CaAlO2 in Imma, (011) surface; ML-RPBE; RPBE adsorption energy of Cl: -2.45 eV
CmP(100) surface in Fm-3m; ML-DFT (r2SCAN); r²SCAN adsorption energy of CO: -0.88 eV
Ga-Pd compound Ga3Pd2 in R-3m, (0001) surface plane; ML-RPBE; RPBE adsorption energy of H: 0.18 eV
Y6Np2Si3Se8(11-20) surface in R3m; ML-RPBE; RPBE adsorption energy of O: -1.56 eV
Sc2Hf3N6 (scandium hafnium nitride) in R-3m, (0001) surface plane; ML-RPBE; RPBE adsorption energy of O: 1.87 eV
Al3Si2 in R-3m, (0001) surface; ML-RPBE; CO adsorption energy (RPBE): -0.35 eV
SrMn2Bi2O (strontium manganese bismuth oxide) in P4/mmm, (103) surface plane; ML-DFT (r2SCAN); r²SCAN adsorption energy of CO: -0.85 eV
LaRh6Ge3Si(0001) surface in P-6m2; ML-RPBE; OH adsorption energy (RPBE): -0.84 eV